Estimated by a model fitted to DFT

When an α-Ga (001)/cubic AlAs (110) junction is calculated with surrogate r2SCAN+rVV10 (remark: this method failed a lab check: work of separation), the work of separation W_sep is 0.91 J/m^2.
When a cubic LaRu2 (111)/bcc Cr (100) junction is calculated with surrogate r2SCAN+rVV10, the work of separation W_sep is 2.69 J/m^2.
When a hexagonal WB2 (0001)/tetragonal CuGaS2 (101) junction is calculated with surrogate r2SCAN+rVV10 (remark: this method failed a lab check: work of separation), the work of separation W_sep is 2.7 J/m^2.
We ran surrogate r2SCAN+rVV10 on a trigonal GaAsO4 (0001)/trigonal SrMg2N2 (0001) junction and found that its work of separation W_sep is 1.94 J/m^2.
We ran surrogate r2SCAN+rVV10 on Cmcm LaRh(010) on Im-3m Nb(111) and found that its work of separation W_sep is 2.44 J/m^2.
When a cubic SrTiO3 (110)/cubic NaBr (100) junction is calculated with surrogate r2SCAN+rVV10, the work of separation W_sep is 0.41 J/m^2.
We ran surrogate r2SCAN+rVV10 on Fm-3m Pt(100) on Pbcn FeAl3Si2(100) and found that its work of separation W_sep is 5.04 J/m^2.
When a hexagonal PdTe (10-10)/cubic MgAg (111) junction is calculated with surrogate r2SCAN+rVV10, the work of separation W_sep is 1.7 J/m^2.
When Fm-3m NaCl(100) on Fd-3m CoAl2O4(100) is calculated with surrogate r2SCAN+rVV10, the work of separation W_sep is 0.89 J/m^2.
We ran surrogate r2SCAN+rVV10 on a cubic ZrMo2 (110)/trigonal Si3N4 (10-10) junction (remark: this method failed a lab check: work of separation) and found that its work of separation W_sep is 3.78 J/m^2.
When I4/mmm Pa(110) on Fd-3m Ge(111) is calculated with surrogate r2SCAN+rVV10 (remark: this method failed a lab check: work of separation), the work of separation W_sep is 2.56 J/m^2.
We ran surrogate r2SCAN+rVV10 on a trigonal ZrSe2 (0001)/hexagonal InGaO3 (10-12) junction and found that its work of separation W_sep is 0.31 J/m^2.
When I41md NbAs(103) on Pm-3m YMg(110) is calculated with surrogate r2SCAN+rVV10, the work of separation W_sep is 2.46 J/m^2.
When a cubic ScS (100)/rhombohedral Bi2GeTe4 (0001) junction is calculated with surrogate r2SCAN+rVV10 (remark: this method failed a lab check: work of separation), the work of separation W_sep is 0.69 J/m^2.
When Ga(010) on RuO2(101) (rutile structure) is calculated with surrogate r2SCAN+rVV10 (remark: this method has passed no lab check, and failed one on pairs that react), the work of separation W_sep is 2.44 J/m^2.
We ran surrogate r2SCAN+rVV10 on a full-Heusler Co2FeAl (110)/cubic AlP (110) junction (remark: this method failed a lab check: work of separation) and found that its work of separation W_sep is 2.38 J/m^2.
When R-3m LiPb(11-20) on I23 Bi12SiO20(110) is calculated with surrogate r2SCAN+rVV10 (remark: this method failed a lab check: work of separation), the work of separation W_sep is 1.04 J/m^2.
We ran surrogate r2SCAN+rVV10 on a cubic SrTe (100)/tetragonal BiOF (001) junction and found that its work of separation W_sep is 0.56 J/m^2.
When a tetragonal MnAl (001)/monoclinic Co2Al9 (001) junction is calculated with surrogate r2SCAN+rVV10, the work of separation W_sep is 3.83 J/m^2.
When a 3C-Ag (100)/B2 YbIn (111) junction is calculated with surrogate r2SCAN+rVV10, the work of separation W_sep is 2 J/m^2.
We ran surrogate r2SCAN+rVV10 on Fm-3m Pt(111) on F-43m CdSe(111)A (remark: this method failed a lab check: work of separation) and found that its work of separation W_sep is 1.89 J/m^2.
When a B1 NdTe (100)/cubic AgSbF6 (100) junction is calculated with surrogate r2SCAN+rVV10 (remark: this method failed a lab check: work of separation), the work of separation W_sep is 2.57 J/m^2.
We ran surrogate r2SCAN+rVV10 on a hexagonal Sm (0001)/tetragonal LaCuOSe (101) junction (remark: this method failed a lab check: work of separation) and found that its work of separation W_sep is 1.87 J/m^2.
We ran surrogate r2SCAN+rVV10 on a cubic HoTl (110)/rhombohedral ZnSnF6 (01-12) junction (remark: this method failed a lab check: work of separation) and found that its work of separation W_sep is 2.77 J/m^2.
We ran surrogate r2SCAN+rVV10 on Ru (0001) on top of HfSiO4 (101) (remark: this method failed a lab check: a work of adhesion's change between two substrates) and found that its work of separation W_sep is 1.38 J/m^2.
We ran surrogate r2SCAN+rVV10 on a B2 TbZn (100)/cubic Ba2MgWO6 (100) junction (remark: this method failed a lab check: work of separation) and found that its work of separation W_sep is 2.63 J/m^2.
We ran surrogate r2SCAN+rVV10 on P4/mmm PdHg(101) on I4/mcm CsN3(100) (remark: this method failed a lab check: work of separation) and found that its work of separation W_sep is 0.48 J/m^2.
We ran surrogate r2SCAN+rVV10 on Ia-3 Pr2O3(100) on I4/mmm Ba2ZrS4(001) and found that its work of separation W_sep is 0.9 J/m^2.
When Cu3Au (111) on top of rutile-structured GeO2 (101) is calculated with surrogate r2SCAN+rVV10 (remark: this method failed a lab check: a work of adhesion's change between two substrates), the work of separation W_sep is 1.36 J/m^2.
We ran surrogate r2SCAN+rVV10 on a MAX-phase V2GaC (0001)/tetragonal Ta2Si (112) junction and found that its work of separation W_sep is 5 J/m^2.
We ran surrogate r2SCAN+rVV10 on Au (001) on top of CaO (001) (remark: this method failed a lab check: a work of adhesion's change between two substrates) and found that its work of separation W_sep is 0.91 J/m^2.
When a tetragonal NbP (101)/tetragonal Nb3Si2 (111) junction is calculated with surrogate r2SCAN+rVV10, the work of separation W_sep is 4.04 J/m^2.